Surrogate-model predictions for known or invented materials (not simulated directly)

ML-HSE06 run on orthorhombic Sr₂Y₂O₅ (No. 46) finished: predicted least direct gap = 4.4 eV
ML-r²SCAN run on tetragonal YIr₂Ge (No. 141) finished: cohesive energy with spin-orbit coupling = 6.0 eV/atom